Estimates for ideal, clean interfaces

Formula	Theory	Remark	Ideal work of separation [J/m2]
Pm-3m ThTe(100) on I4/mmm Y2BiO2(001)	ML-estimated r²SCAN+rVV10	-	3.52
Pm-3m TiIr3(110)/P63/mmc manganese arsenide (10-10)	ML-estimated r²SCAN+rVV10	-	3.7
P6/mmm SrPd5(10-10)/Pm-3m lanthanum tristannide (111)	ML-estimated r²SCAN+rVV10	-	3.07
Fm-3m hafnium nitride (100)/P6/mmm YCo5(10-10)	ML-estimated r²SCAN+rVV10	-	3.91
Fm-3m rubidium bromide (100)/Pnma Sr3SiO(010)	ML-estimated r²SCAN+rVV10	-	0.47
Pna21 zinc germanium nitride (010)/Pnma molybdenum trioxide (100)	ML-estimated r²SCAN+rVV10	-	0.82
CuAu(101)/sodium chloride (001) interface	ML-estimated r²SCAN+rVV10	this method failed a lab check: a work of adhesion's change between two substrates	0.44
P63/mcm Hf5Ge3(10-10)/I4/mmm strontium orthotitanate (001)	ML-estimated r²SCAN+rVV10	this method failed a lab check: work of separation	1.99
Cmcm CrB(111) on Pm-3m TbMg(100)	ML-estimated r²SCAN+rVV10	-	3.28
I41/amd tin(110)/F-43m indium phosphide (110)	ML-estimated r²SCAN+rVV10	this method failed a lab check: work of separation	0.86
Cmcm TaB(010) on R-3m Bi(0001)	ML-estimated r²SCAN+rVV10	-	2.11
R-3m RbTbSe2(11-20)/P63/mmc gallium(II) sulfide (0001)	ML-estimated r²SCAN+rVV10	-	0.29